# Learned estimates of DFT results for materials that may not exist (not first-principles results)

Q: What does ML-r2SCAN meta-GGA give for amorphous Si79Al19B2 oxide (remark: a learned potential made the glass)?
A: The ε(0) is 4.21.

Q: What does ML-r2SCAN meta-GGA give for W21Zr79 amorphous alloy (2.364 g/cm3) (remark: a learned potential made the glass)?
A: The ε(0) is 17.3.

Q: What does ML-r2SCAN meta-GGA give for a-SiAlZrBOxNy (Si:Al:Zr:B = 27:26:25:22, O:N = 79:21) (remark: a learned potential made the glass)?
A: The ε(0) is 9.8.

Q: What does ML-r2SCAN meta-GGA give for a-La0.63Al0.37O1.5 (remark: a learned potential made the glass)?
A: The ε(0) is 19.8.

Task: estimate the ML-r2SCAN meta-GGA result for amorphous Ge25Sb35Te40 (remark: a learned potential made the glass).
Answer: ε(0) 39.8

Task: estimate the ML-r2SCAN meta-GGA result for amorphous In50Ge32W18 oxide (remark: a learned potential made the glass).
Answer: ε(0) 12.6

Task: estimate the ML-r2SCAN meta-GGA result for a-AlSiOxNy (Al:Si = 62:38, O:N = 72:28) (remark: a learned potential made the glass).
Answer: ε(0) 7.9

Task: estimate the ML-r2SCAN meta-GGA result for a-Si0.85Al0.15O1.925 (remark: a learned potential made the glass).
Answer: ε(0) 4.12

Q: What does ML-r2SCAN meta-GGA give for amorphous Y70B30 oxynitride with 24% N (remark: a learned potential made the glass)?
A: The ε(0) is 16.4.

Q: What does ML-r2SCAN meta-GGA give for a-Zr0.37Te0.3Ti0.23La0.1O1.95 (remark: a learned potential made the glass)?
A: The ε(0) is 21.2.

Task: estimate the ML-r2SCAN meta-GGA result for amorphous Pb60Te22Ta9Bi9 oxide (remark: a learned potential made the glass).
Answer: ε(0) 20.2

Task: estimate the ML-r2SCAN meta-GGA result for amorphous Al54Ga9Se25S12 (remark: a learned potential made the glass).
Answer: ε(0) 11.6